| Compound | Symmetry | Case | Method | Result |
|---|---|---|---|---|
| La2HfO5 (lanthanum hafnium oxide) | No. 15 | (100) slab | ML-r2SCAN | E_surf 0.98 J/m² |
| MgF2(101) with a Cu3Au(111) overlayer | - | - | ML-r2SCAN+rVV10 with HSE06 band edges | φ_Bn 3.47 eV |
| ZnGaCrO4 (zinc gallium chromium oxide) | No. 74 | (010) slab | ML-r2SCAN+U+rVV10 | ionization potential (IP) 5.73 eV |
| cubic BaF2(111)/CaFe2O4-type SrY2O4(100) | - | - | ML-r2SCAN+rVV10 with HSE06 band edges | valence band discontinuity ΔE_v (positive if higher in BaF2) -3.70 eV |
| YPt2CrB (yttrium platinum chromium boride) | No. 123 | - | ML-r2SCAN | ΔE_f -0.73 eV per atom |
| AuAgCu2Co4O8 | No. 187 | - | ML-r2SCAN+U | shear modulus G 57 GPa |
| Cs3IrS3 (cesium iridium sulfide) | No. 12 | - | ML-r2SCAN+rVV10 | m_e* 4.2 m_0 |
| Sr3ZnO4 (strontium zinc oxide) | No. 166 | (01-18) slab, from the bulk band edges | ML-r2SCAN | ionization potential (IP) 3.90 eV |